Machine-learning estimates, not calculations

ML-predicted r2SCAN+rVV10 gives B1 CdO(100) covered by cementite-type Cr3C(001) (remark: this method failed a lab check: work of separation) a work of separation (WoS) of 2.6 J/m^2. ML-predicted r2SCAN+rVV10 predicts that cubic BaMoO3(110) covered by cubic ZrRu(100) has a work of separation (WoS) of 2.8 J/m^2. ML-predicted r2SCAN+rVV10 predicts that tetragonal TiSb2(101) covered by monoclinic TaAs2(20-1) has a work of separation (WoS) of 1.8 J/m^2. ML-predicted r2SCAN+rVV10 gives NaCl-type TbN(100) covered by face-centered cubic Al(100) (remark: this method failed a lab check: work of separation) a work of separation (WoS) of 1.6 J/m^2. ML-predicted r2SCAN+rVV10 predicts that orthorhombic Pt3Ge2(101) covered by orthorhombic HfSi2(001) has a work of separation (WoS) of 2.7 J/m^2. ML-predicted r2SCAN+rVV10 predicts that Fm-3m HfB12(110) on Cmcm ScGe(001) has a work of separation (WoS) of 3.1 J/m^2. ML-predicted r2SCAN+rVV10 predicts that Pmn21 Ag3PS4(100) on P43212 Y2Ge2O7(001) has a work of separation (WoS) of 0.8 J/m^2. ML-predicted r2SCAN+rVV10 predicts that orthorhombic NiGe(101) covered by hexagonal Ru(10-11) has a work of separation (WoS) of 4.2 J/m^2. ML-predicted r2SCAN+rVV10 predicts that Pm-3m SmRh(100) on P4/mmm MnIr(112) has a work of separation (WoS) of 4.2 J/m^2. ML-predicted r2SCAN+rVV10 gives cubic LaH2(111) covered by L12 ThRh3(111) a work of separation (WoS) of 2.6 J/m^2. ML-predicted r2SCAN+rVV10 gives wurtz-stannite AgCd2GaS4(100) covered by cubic CoSi(100) (remark: this method failed a lab check: work of separation) a work of separation (WoS) of 1.3 J/m^2. ML-predicted r2SCAN+rVV10 predicts that orthorhombic ThS2(001) covered by orthorhombic NiGe(001) (remark: this method failed a lab check: work of separation) has a work of separation (WoS) of 1.1 J/m^2. ML-predicted r2SCAN+rVV10 gives tetragonal TmOI(001) covered by hexagonal TiB2(10-12) (remark: this method failed a lab check: work of separation) a work of separation (WoS) of 0.8 J/m^2. ML-predicted r2SCAN+rVV10 gives P4/mbm Mo3B2(110) on P6/mmm MgB2(10-11) a work of separation (WoS) of 5.2 J/m^2. ML-predicted r2SCAN+rVV10 predicts that B1 ThSe(100) covered by antifluorite Ir2P(100) has a work of separation (WoS) of 3.9 J/m^2. ML-predicted r2SCAN+rVV10 predicts that D019 Ti3Al(0001) covered by tetragonal TiAl(001) has a work of separation (WoS) of 4.3 J/m^2. ML-predicted r2SCAN+rVV10 gives B3 BeTe(110) covered by cubic RbCl(110) a work of separation (WoS) of 0.2 J/m^2. ML-predicted r2SCAN+rVV10 predicts that Pm-3m CoAl(100) on Pm-3m LiTl(111) has a work of separation (WoS) of 3 J/m^2. ML-predicted r2SCAN+rVV10 gives I4/mcm Ta2Ni(211) on Fm-3m TbTe(100) a work of separation (WoS) of 2.2 J/m^2. ML-predicted r2SCAN+rVV10 predicts that P63/mmc AgAlO2(10-10) on F-43m AlAs(110) has a work of separation (WoS) of 1 J/m^2. ML-predicted r2SCAN+rVV10 gives cubic ZnTe(100) covered by orthorhombic FeB(110) (remark: this method failed a lab check: work of separation) a work of separation (WoS) of 1 J/m^2. ML-predicted r2SCAN+rVV10 gives Fm-3m Ag(100) on I-42d MgGeAs2(110) (remark: this method failed a lab check: work of separation) a work of separation (WoS) of 1.2 J/m^2. ML-predicted r2SCAN+rVV10 gives face-centered cubic Pt(111) covered by B1 NdS(100) a work of separation (WoS) of 3 J/m^2. ML-predicted r2SCAN+rVV10 predicts that AlB2-type ThNi2(0001) covered by body-centered cubic Ta(111) has a work of separation (WoS) of 4.5 J/m^2. ML-predicted r2SCAN+rVV10 predicts that rhombohedral Al2O3(01-12) covered by monoclinic AlWO4(20-1) has a work of separation (WoS) of 0.7 J/m^2. ML-predicted r2SCAN+rVV10 gives chalcopyrite CuAlTe2(001) covered by tetragonal GeO2(110) a work of separation (WoS) of 1.4 J/m^2. ML-predicted r2SCAN+rVV10 gives tetragonal CdSnP2(110) covered by cubic Rb2Te(110) a work of separation (WoS) of 0.6 J/m^2. ML-predicted r2SCAN+rVV10 gives hexagonal GaN(10-10) covered by rhombohedral Bi2Te2S(0001) a work of separation (WoS) of 0.4 J/m^2. ML-predicted r2SCAN+rVV10 predicts that cubic CdS(110) covered by hexagonal MoSe2(0001) has a work of separation (WoS) of 0.3 J/m^2. ML-predicted r2SCAN+rVV10 predicts that Cmcm Zr3AlN(010) on Fd-3m ZrW2(111) has a work of separation (WoS) of 4.7 J/m^2. ML-predicted r2SCAN+rVV10 gives Sr(111) on ZrO2(111) (baddeleyite structure) (remark: this method failed a lab check: a work of adhesion's change between two substrates) an interfacial cleavage energy of 1 J/m^2. ML-predicted r2SCAN+rVV10 gives B35 CoSn(0001) covered by cubic V3Si(110) a work of separation (WoS) of 5 J/m^2.